crystal; symmetry; case; functional; remark; result
hexagonal Hf5Ti3N (0001) surface; P63/mcm; -; ML-PBEsol; -; work function 4.02 eV
amorphous Ni43Co48P9 alloy; -; -; ML-r²SCAN; "a learned potential made the glass; the modulus is about 15% above a fully relaxed glass's"; Young's modulus 140 GPa
fcc Ni(100) on top of β-Mo2N(100); -; -; ML-r2SCAN+rVV10; this method failed a lab check; work of separation 4.05 J/m²
rhombohedral Mo3C2; R-3m; -; ML-r²SCAN; -; shear modulus 153 GPa
tetragonal ZrCo2Ge2; I4/mmm; Co–Ge antisite pair, charge: 0; ML-r²SCAN; -; energy to exchange two nearby atoms 2.32 eV
crystalline Nb3HfN4 on amorphous SiO2; -; -; ML-r²SCAN; "a learned potential made the glass; this method failed a lab check"; effective work function 4.52 eV
orthorhombic CaY2O4; Pnma; -; ML-r²SCAN; -; hole mass 2.78 m_e
FeIrP6; C2/m; -; ML-HSE06; -; predicted band gap 0.00 eV
Ta(110)/fluorite-structured BaF2(110) stack; -; -; ML-r2SCAN+rVV10 with HSE06 band edges; -; electron barrier 2.29 eV
orthorhombic Rb3RhO3; Cmcm; -; ML-r²SCAN; -; predicted band gap 1.06 eV
AgV4O10; Cm; -; ML-r²SCAN; -; bulk modulus 88 GPa
trigonal ordered ZnSe0.2S0.8 (01-14) surface; P3m1; -; ML-r²SCAN; -; ionization energy 6.07 eV
amorphous Ge16Te64Se20; -; -; ML-r2SCAN+rVV10; a learned potential made the glass; Young's modulus 17.9 GPa
zircon-type HfSiO4(100)/cubic Ca3SnO(110) heterostructure; -; -; ML-r2SCAN+rVV10 with HSE06 band edges; -; valence offset (film less substrate) -6.27 eV
AlAs1−xPx (x = 0.625)/AlAs1−xSbx (x = 0.5625) heterojunction on a (001) GaAs substrate; -; -; ML-HSE06 + SOC; this method failed a lab check; electron barrier from the first layer into the second 0.21 eV
wurtzite-stannite CZTS; -; aluminum dopant on a tin site (Al_Sn); ML-r2SCAN with HSE06 band edges; further charges may be stable; transition level above valence band (0/-1) 0.05 eV
Ti3Au/ZrO2 stack, interfacial oxygen 4.5 nm⁻²; -; -; ML-r²SCAN; "a learned potential made the glass; this method failed a lab check"; effective work function 3.70 eV
tetragonal MgCuSi4O10; P4/ncc; absolute temperature 300 K; ML-r²SCAN; -; isotopically pure lattice thermal conductivity 2.36 W/(m K)
orthorhombic Ga3GeCN3; Immm; -; ML-HSE06; -; predicted band gap 2.09 eV
Co4GeP2; P63/mmc; (11-20) surface; ML-r²SCAN; -; surface energy 1.77 J/m2
tetragonal HoCo9Ge4 (111) surface; I4/mcm; -; ML-r²SCAN; -; work function 4.29 eV
a-Ge38P20Te28Se14; -; -; ML-r2SCAN+rVV10; a learned potential made the glass; formation energy 0.06 eV/atom
NdAlBi2; I4122; (101) surface; ML-r²SCAN; -; surface energy 0.61 J/m2
cubic Ca5Pd2Pt; I-43m; -; ML-r²SCAN; -; phonon-limited resistivity at 300 K 28.2 μΩ cm
monoclinic Ti5S8; C2/m; neutral vacant sulfur site (Va_S), S-rich; ML-r²SCAN; -; defect formation energy 3.26 eV
a-Hf0.7Al0.3O1.637N0.142; -; -; ML-r2SCAN+rVV10; a learned potential made the glass; formation energy -3.42 eV/atom
monoclinic TiGe2N4; P21/m; absolute temperature 300 K; ML-r²SCAN; -; isotopically pure lattice thermal conductivity 39 W/(m K)
RuZn3 contact to InGaAs2(110); -; -; ML-r²SCAN; -; interface energy 0.85 J/m²
Pt3S; Cmcm; -; ML-r²SCAN; -; shear modulus 42.9 GPa
GaAs/Al0.0625Ga0.9375Sb0.75P0.25 heterojunction on a (001) GaAs substrate; -; -; ML-HSE06 + SOC; this method failed a lab check; hole barrier from the first layer into the second -0.77 eV
triclinic C7H3FIN; P-1; -; ML-r2SCAN+rVV10; -; energy of formation 0.01 eV/atom
rhombohedral VAg3Ge3As3S5; R3m; -; ML-r2SCANh; -; energy of formation -0.29 eV/atom